Machine-learning estimates, not calculations

orthorhombic Sr2GeSe4 (010)/cubic lead selenide (110) interface by estimated r2SCAN+rVV10 -> work of separation 0.64 J/m2
vanadium (110)/lithium niobate-structured lithium niobate (11−20) interface by estimated r2SCAN+rVV10 (remark: this method failed a lab check: a work of adhesion's change between two substrates) -> work of separation 2.99 J/m2
cubic tantalum (100)/cubic ZrIr3 (100) interface by estimated r2SCAN+rVV10 -> work of separation 6.05 J/m2
trigonal calcium metaantimonate (11-20)/orthorhombic beryllium silicon nitride (010) interface by estimated r2SCAN+rVV10 -> work of separation 3.18 J/m2
Fm-3m NdSb(100) on I4/mmm Pa(110) by estimated r2SCAN+rVV10 -> work of separation 1.9 J/m2
zirconium (0001)/orthorhombic perovskite-structured lanthanum scandate (010) interface by estimated r2SCAN+rVV10 (remark: this method failed a lab check: a work of adhesion's change between two substrates) -> work of separation 2.16 J/m2
cubic platinum (110)/tetragonal strontium tungstate (001) interface by estimated r2SCAN+rVV10 (remark: this method failed a lab check: work of separation) -> work of separation 0.98 J/m2
cubic LiGa (100)/tetragonal barium peroxide (001) interface by estimated r2SCAN+rVV10 (remark: this method failed a lab check: work of separation) -> work of separation 1.49 J/m2
cubic platinum (100)/orthorhombic iridium monosilicide (101) interface by estimated r2SCAN+rVV10 -> work of separation 4.37 J/m2
cubic V3Sn (100)/orthorhombic zirconia (110) interface by estimated r2SCAN+rVV10 (remark: this method failed a lab check: work of separation) -> work of separation 2.76 J/m2
tetragonal La2BiO2 (103)/trigonal CaMg2Sb2 (0001) interface by estimated r2SCAN+rVV10 (remark: this method failed a lab check: work of separation) -> work of separation 0.97 J/m2
trigonal tantalum hemicarbide (01-11)/monoclinic Co2Al9 (101) interface by estimated r2SCAN+rVV10 -> work of separation 3.58 J/m2
orthorhombic barium iodide (100)/tetragonal calcium hydride chloride (001) interface by estimated r2SCAN+rVV10 -> work of separation 0.21 J/m2
Fd-3m Fe3O4(100) on Pm-3m VTc(110) by estimated r2SCAN+rVV10 -> work of separation 2.77 J/m2
silicon carbide (110) (F-43m)/orthorhombic RbO (011) interface by estimated r2SCAN+rVV10 -> work of separation 0.51 J/m2
cubic Nb3Al2C (100)/orthorhombic germanium monosulfide (001) interface by estimated r2SCAN+rVV10 (remark: this method failed a lab check: work of separation) -> work of separation 1.79 J/m2